Estimated by a model fitted to DFT

* 4H-SiC, Se_C-Ni_i pair: surrogate HSE06 pair binding energy (Se_C(0) + Ni_i(-1) → Se_C–Ni_i(-1)) 0.72 eV
* SiGe, Mg_int in charge state 0, ordered zinc-blende: estimated r2SCAN migration barrier 1.29 eV
* 2H-WS2, C in place of one S atom paired with a Si atom occupying a W site: ML-predicted HSE06 pair binding energy (C_S(0) + Si_W(0) → C_S–Si_W(0)) 0.51 eV
* beta-Si3N4, extra Fe atom between lattice sites paired with the Sn_Si substitutional defect at nearest-neighbour distance: ML-HSE06 binding energy when E_F lies at mid-gap 0.22 eV
* zinc-blende GaP [F-43m], Cl on P's site next to Se on P's site: surrogate HSE06 fixed-charge binding energy (q = +1) 0.28 eV
* Si2N2O, Ti on interstitial sites with charge 0, orthorhombic: ML-predicted r2SCAN energy barrier for diffusion (excluding formation) 0.84 eV
* 2H-MoS2 [P63/mmc], Ti at a site normally held by Mo in the first coordination shell of the Cl interstitial: estimated HSE06 (remark: shallow levels aren't counted) 0/-1 thermodynamic level (from VBM) 0.23 eV
* bixbyite In2O3 [Ia-3], Al replacing an In atom next to Si in place of one O atom: surrogate HSE06 energy gain upon Al_In(0) + Si_O(+6) → Al_In–Si_O(+6) 1.51 eV